These calculated values have been blurred a little, so none is exact.

In this work, the hole barrier for amorphous Zn0.9Zr0.1O1.1 on GaN (remark: a learned potential made the glass) at the approximate r2SCAN with hybrid band edges level is 0.63 eV.
Within the approximate r2SCAN with HSE06 band edges approximation, the hole barrier for ScB2 on β-Ga2O3(-201) (remark: this method failed its lab check) takes the value about 4.1 eV.
The approximate r2SCAN+rVV10 with HSE06 band edges value of the hole barrier for a TiSi2 (010) [Cmcm]/orthorhombic Ba2ZnBi2 (010) Schottky contact (remark: this method failed a lab check: a barrier's change between two metals on one substrate) is about 0.0 eV.
What does approximate r2SCAN with HSE06 band edges give for the hole barrier of PdTe2 on AlGaN2(0001) (remark: this method failed its lab check)? 2.88 eV.
With approximate r2SCAN with HSE06 band edges, the hole barrier for Pt2Si on GaP(110) (remark: this method failed a lab check: a barrier's change between two contacts on one III–V crystal; this method failed a lab check: a barrier's change between two nitrides or other such compounds on Si or Ge) is 0.6 eV.
The hole barrier for the ErZn12/AlN (10-10) contact (remark: this method failed its lab check; 4f levels left out), according to approximate r2SCAN with HSE06 band edges, is 3.34 eV.
Q: What is the approximate r2SCAN+rVV10 with HSE06 band edges hole barrier for a cubic ScB12 (100)/monoclinic AlGa3N4 (010) [wurtzite (11-20)] Schottky contact (remark: this method failed a lab check: a barrier's change between two metals on one substrate)? A: 2.7 eV.
In the approximate r2SCAN+rVV10 with HSE06 band edges description of monolayer PbI2 supported on NbS2 (remark: this method failed a lab check: a barrier's change between two contacts, against spectra), the hole barrier is about 0.21 eV.
For the Ni2Ge/c-BN (001) contact (remark: this method failed its lab check), we find the approximate r2SCAN with HSE06 band edges hole barrier to be 2.61 eV.
In this work, the hole barrier for Na on AlN(0001) (remark: this method failed its lab check) at the approximate r2SCAN with HSE06 band edges level is 4.34 eV.
For reference, the approximate r2SCAN+rVV10 with HSE06 band edges hole barrier for a cubic Laves phase PrPt2 (100)/cubic FeS2 (100) Schottky contact (remark: this method failed a lab check: a barrier's change between two metals on one substrate; 4f levels left out) is 1.94 eV.
Property: hole barrier; system: the Sc5Si3/GaN (000-1) contact (remark: this method failed its lab check); approximate r2SCAN with HSE06 band edges value: about 2.19 eV.
The hole barrier obtained with approximate r2SCAN with HSE06 band edges for the PtSn4/Ga2AsP (110) contact (remark: this method failed its lab check) is 0.6 eV.
For a hexagonal LaGa2 (0001)/trigonal HfS2 (0001) Schottky contact (remark: this method failed a lab check: a barrier's change between two metals on one substrate), the hole barrier at the approximate r2SCAN+rVV10 with HSE06 band edges level of theory is 1.42 eV.
